A fitted model's guesses for possibly hypothetical materials (not first-principles results):

Q: What does ML-r2SCAN+U give for the (100) silicon dioxide surface (Pa-3, cubic)?
A: The E_surf is 0.98 J m-2.

Q: What does ML-r2SCAN+rVV10 give for the (100) ZnInAlGeP4 surface (I-4, tetragonal)?
A: The E_surf is 1.13 J m-2.

Task: estimate the ML-r²SCAN result for the (011) Zr2Pd6P surface (Immm, orthorhombic).
Answer: E_surf 1.53 J m-2

Task: estimate the ML-r²SCAN result for the (102) Ag2ZnGa surface (Pmm2, orthorhombic).
Answer: E_surf 0.75 J m-2

Task: estimate the ML-r2SCAN+rVV10 result for the (10-1) surface of SnGe6Sb2H18Cl4 (P21/c).
Answer: E_surf 0.13 J m-2

Task: estimate the ML-r²SCAN result for the (01-12) CsRhZn surface (P-3m1, trigonal).
Answer: E_surf 0.36 J m-2

Task: estimate the ML-r²SCAN result for the (001) Ni2Se surface (P4/nmm, tetragonal).
Answer: E_surf 0.16 J m-2

Task: estimate the ML-r2SCAN+rVV10 result for the (10-11) surface of SrAsO2F3 (P6122).
Answer: E_surf 0.54 J m-2